Predictions of a model fitted to DFT

ML-r2SCAN+rVV10, without spin-orbit coupling, over all directions predicts that ScIn5Se3S6 (P63cm) has a mean electron mass of 0.5 m_e.
ML-r2SCAN+rVV10 predicts that triclinic B16H20N2O8 (#2) has a mean electron mass of 6 m_e.
ML-DFT (r2SCAN) gives orthorhombic Ba5Mn3O12 (#62) a mean electron mass of 14 m_e.
ML-r2SCAN+U gives rhombohedral MgMnGe2O6 (#146) a mean electron mass of 0.3 m_e.
ML-r2SCAN+U gives monoclinic Ba2AmWO6 (#12) a mean electron mass of 1.2 m_e.
ML-DFT (r2SCAN) predicts that monoclinic K3NiHAs2O8 (#12) has a mean electron mass of 0.6 m_e.
ML-DFT (r2SCAN) gives YInS2Se (P21/m) a mean electron mass of 0.7 m_e.
ML-HSE06 with spin-orbit coupling where it matters, over all directions gives BeZnS2 (P-4m2) (carriers: electrons) a mean electron mass of 0.4 m_e.